formula; method; remark; energy of formation [eV/atom]
amorphous aluminum barium silicon zirconium oxide (Ba/(Al+Ba+Si+Zr) = 0.23, Si/(Al+Ba+Si+Zr) = 0.19, Zr/(Al+Ba+Si+Zr) = 0.17); ML-r²SCAN+rVV10; a learned potential made the glass; -3.29
amorphous B-Fe-Ti (40 at.% Fe and 18 at.% Ti, balance B); ML-r²SCAN; a learned potential made the glass; -0.22
amorphous Ge31S57Si12; ML-r²SCAN+rVV10; a learned potential made the glass; -0.35
Zr-Ni-Cu-Si glass (29 at.% Ni, 18 at.% Cu and 10 at.% Si, balance Zr); ML-r²SCAN; a learned potential made the glass; -0.34
amorphous silicon boron zirconium oxide (B/(Si+B+Zr) = 0.23, Zr/(Si+B+Zr) = 0.08); ML-r²SCAN+rVV10; a learned potential made the glass; -2.92
W-Sr-Zr glass (13 at.% Sr and 10 at.% Zr, balance W); ML-r²SCAN; a learned potential made the glass; 0.53
amorphous Te-Si-Ge-Se (14 at.% Si, 13 at.% Ge and 13 at.% Se, balance Te); ML-r²SCAN+rVV10; a learned potential made the glass; -0.02
amorphous C53Al21Ir26 at 2.903 g/cm³; ML-r²SCAN+rVV10; a learned potential made the glass; 0.19
amorphous B-Fe-P (41 at.% Fe and 15 at.% P, balance B); ML-r²SCAN; a learned potential made the glass; 0.02
amorphous C56Si37H7 at 2.728 g/cm³; ML-r²SCAN+rVV10; a learned potential made the glass; 0.29
amorphous Ge-S-Se-Te (30 at.% S, 18 at.% Se and 14 at.% Te, balance Ge); ML-r²SCAN+rVV10; a learned potential made the glass; -0.16
amorphous Te-Sb-Se (33 at.% Sb and 21 at.% Se, balance Te); ML-r²SCAN+rVV10; a learned potential made the glass; -0.04
amorphous hafnium boron tantalum silicon oxide (B/(Hf+B+Ta+Si) = 0.31, Ta/(Hf+B+Ta+Si) = 0.15, Si/(Hf+B+Ta+Si) = 0.06); ML-r²SCAN+rVV10; a learned potential made the glass; -3.21
amorphous AlSiON (24.8 at.% Al, 16.6 at.% Si, 35.2 at.% O and 23.4 at.% N); ML-r²SCAN+rVV10; a learned potential made the glass; -2.29
amorphous Zr38Al27Ti19Hf16 oxide; ML-r²SCAN+rVV10; a learned potential made the glass; -3.50
amorphous Cu56Ti44 oxide; ML-r²SCAN+rVV10; a learned potential made the glass; -2.33
amorphous Sc24S15Te61; ML-r²SCAN+rVV10; a learned potential made the glass; -0.61
amorphous Ti-doped ZrO2 (8 cation % Ti); ML-r²SCAN+rVV10; a learned potential made the glass; -3.64
amorphous Y45Fe38Bi17 oxide; ML-r²SCAN+rVV10; a learned potential made the glass; -2.82
amorphous zinc silicon hafnium oxide (Si/(Zn+Si+Hf) = 0.36, Hf/(Zn+Si+Hf) = 0.04); ML-r²SCAN+rVV10; a learned potential made the glass; -2.31
W-Ge-B glass (19 at.% Ge and 17 at.% B, balance W); ML-r²SCAN; a learned potential made the glass; 0.26
amorphous In62Si23Zn15 oxide; ML-r²SCAN+rVV10; a learned potential made the glass; -2.07
amorphous hafnium magnesium zirconium oxide (Mg/(Hf+Mg+Zr) = 0.37, Zr/(Hf+Mg+Zr) = 0.25); ML-r²SCAN+rVV10; a learned potential made the glass; -3.48
amorphous Te-Ge-As-Se (27 at.% Ge, 26 at.% As and 18 at.% Se, balance Te); ML-r²SCAN+rVV10; a learned potential made the glass; 0.02
amorphous zirconium hafnium zinc tantalum oxide (Hf/(Zr+Hf+Zn+Ta) = 0.21, Zn/(Zr+Hf+Zn+Ta) = 0.12, Ta/(Zr+Hf+Zn+Ta) = 0.03); ML-r²SCAN+rVV10; a learned potential made the glass; -3.49
amorphous Sn45Se33Ga22 oxide; ML-r²SCAN+rVV10; a learned potential made the glass; -1.60
amorphous titanium hafnium aluminum oxide (Hf/(Ti+Hf+Al) = 0.31, Al/(Ti+Hf+Al) = 0.27); ML-r²SCAN+rVV10; a learned potential made the glass; -3.42
amorphous ZnLaON (35.9 at.% Zn, 16.1 at.% La, 24 at.% O and 24 at.% N); ML-r²SCAN+rVV10; a learned potential made the glass; -1.49
amorphous Sn28Ga26Te23Zn23 oxide; ML-r²SCAN+rVV10; a learned potential made the glass; -1.69
Fe-B-Co glass (27 at.% B and 8 at.% Co, balance Fe); ML-r²SCAN; a learned potential made the glass; -0.01
amorphous Si55Na25Sr20 oxide; ML-r²SCAN+rVV10; a learned potential made the glass; -2.95
Co-Hf-Ta glass (22 at.% Hf and 2 at.% Ta, balance Co); ML-r²SCAN; a learned potential made the glass; -0.07